Machine-learning estimates, not calculations

| formula | method | remark | result |
|---|---|---|---|
| Fm-3m GdSb(100) on Imm2 Cu2GeTe3(010) | ML-estimated r²SCAN+rVV10 | - | work of separation (WoS) 0.8 J/m2 |
| Fm-3m Cu(111) on a P63mc ZnO(11-20) substrate | ML-estimated r²SCAN+rVV10 | this method failed a lab check: work of separation | work of separation (WoS) 1.4 J/m2 |
| Fm-3m Ca(100) on Fm-3m Pt(111) | ML-estimated r²SCAN+rVV10 | - | work of separation (WoS) 3.5 J/m2 |
| Fm-3m DyH2(111) on a Fm-3m Al(111) substrate | ML-estimated r²SCAN+rVV10 | - | work of separation (WoS) 1.5 J/m2 |
| V(110) in contact with tungsten carbide-type TaN(10−10) | ML-estimated r²SCAN+rVV10 | this method has passed no lab check, and failed one on pairs that react | interfacial cleavage energy 4.5 J/m2 |
| Pm-3m PdCu3(110) on Fd-3m YNi2(110) | ML-estimated r²SCAN+rVV10 | - | work of separation (WoS) 4.2 J/m2 |
| Mo(110) in contact with YPO4(100) | ML-estimated r²SCAN+rVV10 | this method failed a lab check: a work of adhesion's change between two substrates | interfacial cleavage energy 1.1 J/m2 |
| Fm-3m Au(100) on a Pm-3m Pd3Sn(100) substrate | ML-estimated r²SCAN+rVV10 | - | work of separation (WoS) 3.5 J/m2 |
| I4/mcm Co2B(110) on a R-3 SbI3(01-12) substrate | ML-estimated r²SCAN+rVV10 | this method failed a lab check: work of separation | work of separation (WoS) 2.1 J/m2 |
| Pnma PtGe(011) on a P63/mmc PdTe(10-10) substrate | ML-estimated r²SCAN+rVV10 | - | work of separation (WoS) 1.5 J/m2 |
| Fd-3m CoAl2O4(100) on F-43m AlAs(100) | ML-estimated r²SCAN+rVV10 | - | work of separation (WoS) 2.9 J/m2 |
| F-43m BeS(110) on a Pa-3 MgTe2(110) substrate | ML-estimated r²SCAN+rVV10 | - | work of separation (WoS) 0.4 J/m2 |
| Cu3Au(111) in contact with MoO2(100) | ML-estimated r²SCAN+rVV10 | this method has passed no lab check, and failed one on pairs that react | interfacial cleavage energy 1.6 J/m2 |
| R-3m RbNdSe2(0001) on a P63/mmc WS2(0001) substrate | ML-estimated r²SCAN+rVV10 | - | work of separation (WoS) 0.3 J/m2 |
| I4/mmm NbPd3(001) on P41212 MgAs4(101) | ML-estimated r²SCAN+rVV10 | this method failed a lab check: work of separation | work of separation (WoS) 2.5 J/m2 |
| Fm-3m Au(110) on a F-43m CdSe(110) substrate | ML-estimated r²SCAN+rVV10 | this method failed a lab check: work of separation | work of separation (WoS) 1 J/m2 |
| Cu(111) in contact with TaC(001) | ML-estimated r²SCAN+rVV10 | this method has passed no lab check, and failed one on pairs that react | interfacial cleavage energy 2.5 J/m2 |
| P42/mnm GeO2(110) on a Fm-3m PbTe(110) substrate | ML-estimated r²SCAN+rVV10 | - | work of separation (WoS) 0.7 J/m2 |
| Pnma Cr3C2(001) on R-3m Sr3V2O8(01-15) | ML-estimated r²SCAN+rVV10 | this method failed a lab check: work of separation | work of separation (WoS) 1.7 J/m2 |
| Pbcn V2C(110) on Pm-3m CoGa(110) | ML-estimated r²SCAN+rVV10 | - | work of separation (WoS) 4.3 J/m2 |
| I-42d AgInSe2(110) on P21/c As2Se3(010) | ML-estimated r²SCAN+rVV10 | - | work of separation (WoS) 0.3 J/m2 |
| P63/mcm Zr5Al3C(0001) on a R-3m KHoS2(0001) substrate | ML-estimated r²SCAN+rVV10 | this method failed a lab check: work of separation | work of separation (WoS) 1.2 J/m2 |
| P4/mmm PdHg(101) on C2/m NbTe2(20-1) | ML-estimated r²SCAN+rVV10 | - | work of separation (WoS) 1 J/m2 |
| P4/mbm V3B2(201) on Pnma Bi2S3(100) | ML-estimated r²SCAN+rVV10 | this method failed a lab check: work of separation | work of separation (WoS) 2.1 J/m2 |